amorphous Si57Li33B10 oxide by ML-r2SCAN with HSE06's shift (remark: a learned potential made the glass; this method failed a lab check) -> estimated Tauc gap 6.94 eV
amorphous Si74Co26 oxide by ML-r2SCAN with HSE06's shift (remark: a learned potential made the glass; this method failed a lab check) -> estimated Tauc gap 4.73 eV
a-Sn4Se76P20 by ML-r2SCAN with HSE06's shift (remark: a learned potential made the glass; this method failed a lab check) -> estimated Tauc gap 1.42 eV
amorphous Zr47W28Te16Hf9 oxide by ML-r2SCAN with HSE06's shift (remark: a learned potential made the glass; this method failed a lab check) -> estimated Tauc gap 4.07 eV